Estimates for ideal, clean interfaces

Compound & Functional & Interface separation energy [J/m²] \\
\hline
monoclinic strontium pyroborate (001) deposited on scheelite-type calcium tungstate (001) & ML-r2SCAN+rVV10 & 0.83 \\